Estimates, from a fitted model

# ML-estimated formation enthalpy per atom [eV/atom]; ML-estimated volume per atom [Å³]; ML-estimated Young's modulus [GPa]; ML-estimated thermal conductivity [W/m·K]
orthorhombic NaAlS2 (Pna21, orthorhombic): -1.47 22 38 3.36
SmOF: -4.18 14.2 170 4.87
GdN3: -0.56 13.6 100 4.59
Fe0.46S1.043V0.54: -0.90 15.0 120 4.85
Si4Ni17: -0.36 10.8 220 27.3
KCdBr3: -1.48 30 24 0.56
ZnH6CrO7: -1.27 9.6 44 1.61
CsBiPtCl6: -1.16 30 18 0.51
Cs4KPb4Br13: -1.45 39 18 0.247
PtF2 (platinum difluoride): -1.22 13.6 64 9.1
Rb2NaHfCl6: -2.20 28 25 0.66
SrNi: -0.04 27 41 7.8
CsPO2: -2.16 21 27 1.53
Au3HoSe3: -0.71 23 47 0.69
Gd0.85Dy0.15ClO: -3.43 17.3 110 1.99
Ta11Rh2: -0.21 17.3 210 21.1